Output of a DFT surrogate:

Within ML-HSE06, on the structure from r²SCAN+rVV10, HgSe in R-3 is found to have an ε_∞ (HSE06) of 8.8.
C10H8BrNO3 in C2 was studied in ML-HSE06, on the structure from r²SCAN+U, where its high-frequency dielectric constant equals 2.92.
Within ML-DFT-HSE06, CuPO3F·2H2O in P21/c is found to have a high-frequency dielectric constant of 2.47.
Within ML-DFT-r2SCAN, CaNa4H6 in Cmcm is found to have an ε_elec from r2SCAN of 2.92.
YTaSb2Ir2 in P3m1 was studied in ML-DFT-HSE06, where its high-frequency dielectric constant equals 15.0.
Within ML-r²SCAN+U and HSE06, NiZnMg5TeO10 in P-1 is found to have a high-frequency dielectric constant of 3.35.
Ra4Zn2Hf5TiO18 in Amm2 was studied in ML-DFT-r2SCAN, where its ε_elec from r2SCAN equals 4.42.
PbSe2 in C2/c was studied in ML-HSE06, on the structure from r²SCAN+rVV10, where its ε_∞ (HSE06) equals 13.1.
Within ML-r²SCAN and r²SCAN+rVV10, La2AlP3 in C2/c is found to have a high-frequency dielectric constant of 11.6.
Within ML-DFT-HSE06, ZnTiK4F10 in Cmc21 is found to have a high-frequency dielectric constant of 2.04.
Within ML-r²SCAN and r²SCAN+rVV10, La4MgTe7 in Cm is found to have a high-frequency dielectric constant of 9.1.
InSiCN in P3m1 was studied in ML-DFT-HSE06, where its high-frequency dielectric constant equals 6.27.